Estimates for ideal, clean interfaces

formula & method & remark & work per unit area to separate the interface into two free surfaces [J m⁻²] \\
\hline
cubic HoTl(111) on a cubic LiBr(100) substrate & surrogate r2SCAN+rVV10 & this method failed a lab check: work of separation & 0.46 \\
tetragonal Zr$_{2}$Ni(110) on a hexagonal Pt$_{2}$Si$_{3}$(0001) substrate & surrogate r2SCAN+rVV10 & - & 4.03 \\
rhombohedral HgIn(10-14) on a hexagonal Li$_{3}$P(10-10) substrate & surrogate r2SCAN+rVV10 & this method failed a lab check: work of separation & 0.9 \\
tetragonal HfH$_{2}$(101) on a tetragonal SrNb$_{4}$O$_{6}$(001) substrate & surrogate r2SCAN+rVV10 & - & 1.45 \\
rock-salt TbAs(100) on a cubic ZrRh$_{3}$(111) substrate & surrogate r2SCAN+rVV10 & - & 2.7 \\
rhombohedral KHoS$_{2}$(10-14) on a tetragonal Ba$_{2}$SnO$_{4}$(001) substrate & surrogate r2SCAN+rVV10 & - & 1.08 \\
cubic LaZn(110) on a cubic Mg$_{2}$Ge(110) substrate & surrogate r2SCAN+rVV10 & this method failed a lab check: work of separation & 1.66 \\
trigonal Ag$_{2}$F(10-10) on an orthorhombic AuSn$_{4}$(010) substrate & surrogate r2SCAN+rVV10 & - & 1.09 \\